| Compound | Functional | Remark | Barrier height ΦBn [eV] |
|---|---|---|---|
| hexagonal lanthanum(0001) on lithium bromide (100) | ML-r2SCAN+rVV10 with HSE06 band edges | this method failed a lab check | 1.64 |
| Pm-3m HoTl(100) on Fm-3m LiI(110) | ML-r2SCAN+rVV10 with HSE06 band edges | this method failed a lab check; 4f levels left out | 1.18 |
| hexagonal lanthanum(0001) on zinc telluride (110) | ML-r2SCAN+rVV10 with HSE06 band edges | this method failed a lab check | 0.80 |
| silicon ditelluride (0001) on barium zirconate (100) | ML-r2SCAN+rVV10 with HSE06 band edges | this method failed a lab check | 3.36 |
| niobium phosphide (001) on cubic zinc sulfide (110) | ML-r2SCAN+rVV10 with HSE06 band edges | this method failed a lab check | 1.36 |
| HfIr3(110) on Th2N2Te(103) | ML-r2SCAN+rVV10 with HSE06 band edges | this method failed a lab check | 1.13 |
| BaAg5(10-10) on cadmium diphosphide (100) | ML-r2SCAN+rVV10 with HSE06 band edges | this method failed a lab check | 1.01 |
| neodymium(0001) on cesium hexachloroplatinate (100), coincidence cell 2 | ML-r2SCAN+rVV10 with HSE06 band edges | this method failed a lab check; 4f levels left out | 0.92 |
| Zr2InN(0001) on lanthanum copper oxyselenide (102) | ML-r2SCAN+rVV10 with HSE06 band edges | this method failed a lab check | 0.92 |
| Ti2AlN(0001) on bismuth telluride (0001) | ML-r2SCAN+rVV10 with HSE06 band edges | this method failed a lab check | -0.68 |
| hafnium nitride (100) on lithium sulfide (110), coincidence cell 2 | ML-r2SCAN+rVV10 with HSE06 band edges | this method failed a lab check | 0.80 |
| Fd-3m LaRh2(111) on Pmn21 Cu2CdSiSe4(010) | ML-r2SCAN+rVV10 with HSE06 band edges | this method failed a lab check | 0.47 |
| potassium(100) on calcium monophosphide (10-10) | ML-r2SCAN+rVV10 with HSE06 band edges | this method failed a lab check | 0.27 |
| copper(110) on zinc germanium nitride (010) | ML-r2SCAN+rVV10 with HSE06 band edges | this method failed a lab check | 1.36 |
| TiIr3(100) on aluminum phosphate (10-10), coincidence cell 2 | ML-r2SCAN+rVV10 with HSE06 band edges | this method failed a lab check | 1.26 |
| vanadium nitride (100) on silver gallium telluride (110) | ML-r2SCAN+rVV10 with HSE06 band edges | this method failed a lab check | 0.53 |
| Fm-3m Ir(110) on F-43m GaAs(100) | ML-r2SCAN+rVV10 with HSE06 band edges | this method failed a lab check | 0.98 |
| magnesium(0001) on strontium fluoride (111) | ML-r2SCAN+rVV10 with HSE06 band edges | this method failed a lab check | 2.09 |
| SrSn(010) on boron arsenide (110) | ML-r2SCAN+rVV10 with HSE06 band edges | this method failed a lab check | 1.08 |
| Pbcn W2C(010) on Ia-3 Ho2O3(100) | ML-r2SCAN+rVV10 with HSE06 band edges | this method failed a lab check; 4f levels left out | 1.70 |
| Zr5Si3(10-10) on CuPN2(100) | ML-r2SCAN+rVV10 with HSE06 band edges | this method failed a lab check | 2.03 |
| β-Co(111) on antimony trisulfide (100), coincidence cell 2 | ML-r2SCAN+rVV10 with HSE06 band edges | this method failed a lab check | 0.75 |
| nickel arsenide (10-11) on calcium orthogermanate (100) | ML-r2SCAN+rVV10 with HSE06 band edges | this method failed a lab check | 1.94 |
| vanadium diboride (10-11) on Ca3GeO(121) | ML-r2SCAN+rVV10 with HSE06 band edges | this method failed a lab check | 0.88 |